A fitted model's guesses for known or invented materials (not simulated directly):

With ML-r²SCAN, we obtain for HfGaAg$_4$Sn$_3$Pt$_{42}$ (space group No. 10) a figure of merit ρ$_{0λ}$ of 12 ×10⁻¹⁶ Ω m².
Calculations on LaZr$_6$Zn$_4$InGa$_2$ (space group No. 200) with ML-r²SCAN yield a figure of merit ρ$_{0λ}$ of 29 ×10⁻¹⁶ Ω m².
With ML-r²SCAN, we obtain for BAuGa$_5$ (space group No. 123) a figure of merit ρ$_{0λ}$ of 11 ×10⁻¹⁶ Ω m².
Calculations on ScPd3 (space group P63/mmc) with ML-r²SCAN yield a figure of merit ρ$_{0λ}$ of 16 ×10⁻¹⁶ Ω m².
With ML-r²SCAN, we obtain for Mg$_3$CuSi (space group No. 53) a figure of merit ρ$_{0λ}$ of 16 ×10⁻¹⁶ Ω m².
Calculations on Y$_4$PdGa$_2$Al (space group No. 166) with ML-r²SCAN yield a figure of merit ρ$_{0λ}$ of 21 ×10⁻¹⁶ Ω m².
Calculations on In$_2$SnO$_2$ (space group No. 139) with ML-r²SCAN yield a figure of merit ρ$_{0λ}$ of 24 ×10⁻¹⁶ Ω m².
With ML-r²SCAN, we obtain for La$_6$Fe$_2$In (space group No. 71) a figure of merit ρ$_{0λ}$ of 39 ×10⁻¹⁶ Ω m².